Machine-learning estimates, not calculations

{"formula": "cubic Ni3Ge(110)/cubic TiRe(110) junction", "xc": "estimated r2SCAN+rVV10", "separation work [J m⁻²]": 5.4}